Surrogate-model predictions

{"compound": "cubic ZnSe (110)/cubic NaCl (110) interface", "method": "surrogate r2SCAN+rVV10", "ideal work of separation [J/m²]": 0.67}
{"compound": "Pm-3m ZrIr3(100) on Pnma CaZrO3(010)", "method": "surrogate r2SCAN+rVV10", "remark": "this method failed a lab check: work of separation", "ideal work of separation [J/m²]": 2.64}
{"compound": "hexagonal PtSb (10-11)/hexagonal Ta4AlC3 (0001) interface", "method": "surrogate r2SCAN+rVV10", "ideal work of separation [J/m²]": 3.58}
{"compound": "cubic FeRh (110)/cubic GeTe (100) interface", "method": "surrogate r2SCAN+rVV10", "remark": "this method failed a lab check: work of separation", "ideal work of separation [J/m²]": 1.99}